# Approximate values from a learned model (not simulated directly)

[ML-r2SCAN] cubic Li-Au-In compound Li2AuIn (F-43m, #216): estimated E_gap = 0.00 eV
[ML-r2SCAN] tetragonal strontium (Sr) (I4/mmm, #139), dilute Ga solute: enthalpy of solution from the pure element = -0.19 eV